# Output of a DFT surrogate for real and hypothetical materials (not simulated directly)

At the ML-r²SCAN level, Y₃CuGeS₇ [P6₃] shows a maximum longitudinal piezoelectric strain coefficient of 56.7 pC/N.
According to ML-r²SCAN, BeSiAs₂ [Pmc2₁] has a maximum longitudinal piezoelectric strain coefficient of 1.4 pC/N.
At the ML-r2SCAN and PBEsol+U level, Cu₂FeGeO₄ [I4̄2m] shows a maximum longitudinal piezoelectric strain coefficient of 5.2 pC/N.
At the ML-r²SCAN level, Ca₂Ag₂SeSF₂ [P4mm] shows a maximum longitudinal piezoelectric strain coefficient of 1.5 pC/N.
According to ML-r2SCAN+U and HSE06, GdBiCrF6 [C2] has a maximum longitudinal piezoelectric strain coefficient of 26.7 pC/N.
At the ML-r²SCAN level, NaSrIrH6 [F-43m] shows a maximum longitudinal piezoelectric strain coefficient of 5.1 pC/N.
At the ML-r2SCAN+U and HSE06 level, SbSrO4 [Pnc2] shows a maximum longitudinal piezoelectric strain coefficient of 5.9 pC/N.
According to ML-r2SCAN+rVV10 and r2SCAN, SnAs₂Se₃S₃ [R3] has a maximum longitudinal piezoelectric strain coefficient of 4.3 pC/N.